{"formula": "Ca4Mg2Al7As6Ru7", "sg": "I4/mmm, tetragonal", "xc": "ML-r2SCAN meta-GGA", "states at the Fermi level [per eV per atom]": 0.287}
{"formula": "F-43m TiCoSb(110) on I4/mmm Ba2SnO4(001)", "xc": "ML-r²SCAN+rVV10", "shortest distance across [Å]": 1.86}